# Learned estimates of DFT results for materials that may not exist

We ran ML-DFT-r2SCAN on LiAgSiF6 (space group P-31c) and found that its E_CB2 − E_CB1 is 1.19 eV.
When RbBaSnO3(OH) (space group P21) is calculated with ML-DFT-r2SCAN, the E_CB2 − E_CB1 is 1.67 eV.
We ran ML-r²SCAN+rVV10 on CoSO3·5H2O (space group P1) and found that its E_CB2 − E_CB1 is 0.77 eV.
We ran ML-DFT-r2SCAN on GaTaO4 (gallium orthotantalate) (space group I41md) and found that its E_CB2 − E_CB1 is 0.91 eV.